Surrogate-model predictions for possibly hypothetical materials.

Compound  Space group  Functional  Imaginary part of the dielectric constant at a wavelength of 633 nm
Sr4CaAl2CuAu12  Cm, #8  ML-r2SCAN meta-GGA  13.7